- TiCu3Zn4 [P4/mmm]: ML-DFT (r2SCAN) imaginary dielectric function ε_2 (interband only) at 0.5 eV 63